According to ML-r2SCAN+rVV10, glassy Al0.66Hf0.34O0.67N0.67 (remark: a learned potential made the glass) has a Young modulus of 176 GPa. At the ML-r²SCAN level, Nb5NpLiK7O23 (space group C2/m) shows a predicted energy gap of 1.36 eV. At the ML-HSE06 + spin-orbit coupling level, the Si0.65625Ge0.34375/Si0.78125Ge0.21875 heterojunction on In0.9125Al0.0875As(001) (remark: this method failed a lab check) shows a ΔEc (second layer relative to the first layer) of -0.03 eV. According to ML-r2SCAN+rVV10 with HSE06 band edges, R-3m RbNdO2(10-14) covered by Pm-3m ScAl3(100) (remark: this method failed a lab check; 4f levels left out) has a barrier height ΦBn of 0.86 eV. At the ML-r2SCAN with HSE06 band edges level, F on O's site in NaAu(IO3)4 (space group P1) (remark: further charges may be stable) shows a charge-state transition level (0/-) referenced to the VBM of 2.98 eV. According to ML-r²SCAN, Hg2Ag2SiSe2S3 (space group C2) has a shear modulus of 14.6 GPa. At the ML-r2SCAN with HSE06's shift level, glassy Ge29As37Sb7S27 (at.%) (remark: a learned potential made the glass; this method failed a lab check) shows a predicted band gap energy by the Tauc method of 0.76 eV. At the ML-r2SCAN+D4 level, a (010)-oriented surface of antimony oxysulfide (Sb2OS2) (space group P-1) shows an ionization energy of 5.57 eV. According to ML-r²SCAN, calcium wolframate (CaWO4) (space group P-1) has a shear modulus of 30.5 GPa. At the ML-r²SCAN level, a Zn3Cu/a-HfSiO4 stack (remark: a learned potential made the glass; this method failed a lab check) shows an effective work function of 4.13 eV. According to ML-r2SCAN on a learned potential's paths, migration of the Ge vacancy in Sr2GeO3 (space group P21/c) (ion charge: 3, path: the easiest) has a migration energy barrier of 1.74 eV. According to ML-HSE06, a (20-1)-oriented surface of lanthanum monosilicate (La2SiO5) (space group C2/c) (from the bulk band edges) has an ionization energy of 6.87 eV. According to ML-r²SCAN, CuScO(PO4) (space group Pnma) has a conduction-band effective mass of 12.1 m_e. According to ML-r2SCAN+rVV10, Sn2Nb6Sr2O15 (space group P3m1) has an E_form of -2.68 eV/atom. At the ML-r2SCAN with HSE06's shift level, glassy (Al2O3)0.439(SrO)0.561 (remark: a learned potential made the glass; this method failed a lab check) shows a predicted band gap energy by the Tauc method of 5.10 eV. According to ML-r²SCAN, InCo2Tl6 (space group Immm) has a shear modulus of 10.7 GPa. At the ML-r2SCAN+rVV10 level, glassy B2O3–Ga2O3 (51 mol% B2O3, 49 mol% Ga2O3) (remark: a learned potential made the glass) shows a Young modulus of 69 GPa. According to ML-r2SCAN+U, PtV4TlTi5O22 (space group P-3) has a predicted energy gap of 0.49 eV. According to ML-r²SCAN, Ba in Ta at 550 K has a Gibbs energy of GB segregation of -1.70 eV. According to ML-r2SCAN with HSE06 band edges, AlGaN2(0001) covered by RhO2 (remark: this method failed a lab check) has a barrier height ΦBn of 1.84 eV. According to ML-r2SCAN with HSE06 band edges, Ta_La in lanthanum yttriate (LaYO3) (space group Pnma) (remark: further charges may be stable) has a charge-state transition level (0/-) referenced to the VBM of 5.05 eV. At the ML-r²SCAN level, Si(110) covered by YPd3, with interfacial Li shows an interfacial energy γ of -0.15 J m-2. At the ML-r2SCAN+rVV10 level, Pt3Sn(111) on ScN(001) (remark: this method failed a lab check) shows a work of separation of 1.76 J m-2. According to ML-r²SCAN, Rh4Sm4Ca3Sr9O24 (space group R-3c) has a hole effective mass mh* of 6.1 m_e. At the ML-r²SCAN level, the (11-20) surface of ZnS (space group P63mc) shows an ionization energy of 6.35 eV. According to ML-r2SCAN+rVV10, α-In2Se3 monolayer (tetrahedral In down) supported on Pb(111) has an unrelaxed separation energy per unit area of 0.33 J m-2. According to ML-r2SCAN+rVV10, P3Se5 (space group Cmc21) has a predicted energy gap of 1.64 eV. At the ML-r²SCAN level, Pt3S (space group Cmcm) shows a bulk resistivity at room temperature of 19.0 μΩ-cm. According to ML-r2SCAN+U, Cd and Pd on each other's sites in CdPdO2 (space group R-3m) (charge: 0) has an antisite pair formation energy (nearby sites) of 0.76 eV. At the ML-r²SCAN level, the (100) surface of Ca3Al2Fe3Ge2 (space group P-1) shows a specific surface energy of 1.02 J m-2. At the ML-r2SCAN+rVV10 level, a (100)-oriented surface of RhGaSe3 (space group C2/m) shows an ionization energy of 5.49 eV. According to ML-r2SCAN+D3, amorphous Si12Ge16Ga72 (remark: a learned potential made the glass) has a predicted bandgap energy with band tails omitted of 1.67 eV.